Machine-learning estimates, not calculations

Crystal; Method; Remark; Result
orthorhombic YGe3(001) on top of tetragonal BaNb7O9(001); ML-predicted r²SCAN+rVV10; -; work of separation per unit area 1.11 J/m^2
body-centered tetragonal Pa(101) on top of tetragonal Cu2ZnGeS4(103); ML-predicted r²SCAN+rVV10; this method failed a lab check: work of separation; work of separation per unit area 3.61 J/m^2
fcc Cu(110) on top of orthorhombic PtO2(010); ML-predicted r²SCAN+rVV10; this method failed a lab check: work of separation; work of separation per unit area 3.21 J/m^2
orthorhombic LaRh(001) on top of CrSi2-type NbGe2(10-10); ML-predicted r²SCAN+rVV10; -; work of separation per unit area 2.52 J/m^2
cementite-type Cr3C(011) on top of tetragonal Hf5Te4(100); ML-predicted r²SCAN+rVV10; -; work of separation per unit area 2.11 J/m^2
face-centered cubic Pt(111) on top of cubic HfRu(111); ML-predicted r²SCAN+rVV10; -; work of separation per unit area 4.79 J/m^2
cubic YZn(100) on top of orthorhombic Mg2SiO4(100); ML-predicted r²SCAN+rVV10; this method failed a lab check: work of separation; work of separation per unit area 1.26 J/m^2
Ga(010) on top of TiO2-terminated BaTiO3(001); ML-predicted r²SCAN+rVV10; this method failed a lab check: a work of adhesion's change between two substrates; interface separation energy 1.02 J/m^2
hexagonal LiPd(0001) on top of cubic MgPd(111); ML-predicted r²SCAN+rVV10; -; work of separation per unit area 2.45 J/m^2
tetragonal TaRu(110) on top of cubic CoSi2(111); ML-predicted r²SCAN+rVV10; -; work of separation per unit area 4.37 J/m^2
I4/mcm Zr2Si(101) on Cmcm ScGe(111); ML-predicted r²SCAN+rVV10; -; work of separation per unit area 3.07 J/m^2
cubic MgPd(110) on top of scheelite HfGeO4(112); ML-predicted r²SCAN+rVV10; this method failed a lab check: work of separation; work of separation per unit area 1.97 J/m^2
V(110) on top of MoSi2(101); ML-predicted r²SCAN+rVV10; this method has passed no lab check, and failed one on pairs that react; interface separation energy 4.59 J/m^2
cubic ZrMo2(111) on top of monoclinic Ta2O5(100); ML-predicted r²SCAN+rVV10; this method failed a lab check: work of separation; work of separation per unit area 2.55 J/m^2
Cd(0001) on top of PdCoO2(01−12); ML-predicted r²SCAN+rVV10; this method has passed no lab check, and failed one on pairs that react; interface separation energy 1.28 J/m^2
Pm-3n Mo3Ga(100) on Pm-3m PrMg(100); ML-predicted r²SCAN+rVV10; -; work of separation per unit area 3.13 J/m^2
cubic Laves phase PrMg2(110) on top of loellingite FeAs2(101); ML-predicted r²SCAN+rVV10; this method failed a lab check: work of separation; work of separation per unit area 2.63 J/m^2
I41/a SrWO4(101) on I-42d ZnGeAs2(101); ML-predicted r²SCAN+rVV10; -; work of separation per unit area 0.43 J/m^2
tetragonal Cu2CdSiTe4(001) on top of cation-ordered rock-salt Li3NbO4(100); ML-predicted r²SCAN+rVV10; -; work of separation per unit area 0.47 J/m^2
Fe(110) on top of ZnTiO3(0001); ML-predicted r²SCAN+rVV10; this method failed a lab check: a work of adhesion's change between two substrates; interface separation energy 1.38 J/m^2
layered LiNbO2(0001) on top of orthorhombic SnWO4(010); ML-predicted r²SCAN+rVV10; -; work of separation per unit area 1.23 J/m^2
Ru(0001) on top of YF3(010); ML-predicted r²SCAN+rVV10; this method failed a lab check: a work of adhesion's change between two substrates; interface separation energy 0.43 J/m^2
orthorhombic ZrGe2(010) on top of orthorhombic Ir2Si(001); ML-predicted r²SCAN+rVV10; -; work of separation per unit area 3.52 J/m^2
tetragonal Sn(101) on top of cubic BeS(111)B; ML-predicted r²SCAN+rVV10; this method failed a lab check: work of separation; work of separation per unit area 0.83 J/m^2
cubic Rb2O(111) on top of cubic CsCl(110); ML-predicted r²SCAN+rVV10; -; work of separation per unit area 0.23 J/m^2
monoclinic Ni3Sn4(20-1) on top of tetragonal TiAl3(101); ML-predicted r²SCAN+rVV10; -; work of separation per unit area 2.98 J/m^2
I41md NbP(101) on P-6m2 ZrTe(10-11); ML-predicted r²SCAN+rVV10; -; work of separation per unit area 3.06 J/m^2
orthorhombic Mo2C(010) on top of orthorhombic ScAlN2(010) [wurtzite (10-10)]; ML-predicted r²SCAN+rVV10; this method failed a lab check: work of separation; work of separation per unit area 2.82 J/m^2
cubic TmAu(100) on top of orthorhombic LiC(011); ML-predicted r²SCAN+rVV10; this method failed a lab check: work of separation; work of separation per unit area 1.34 J/m^2
hexagonal NbSe2(0001) on top of tetragonal Ba2ZnN2(101); ML-predicted r²SCAN+rVV10; this method failed a lab check: work of separation; work of separation per unit area 0.78 J/m^2
Cmcm BaZnOS(110) on Pmmn CrSBr(001); ML-predicted r²SCAN+rVV10; -; work of separation per unit area 0.35 J/m^2
W5Si3-type V5Si3(101) on top of MgCu2-type YPt2(111); ML-predicted r²SCAN+rVV10; -; work of separation per unit area 3.98 J/m^2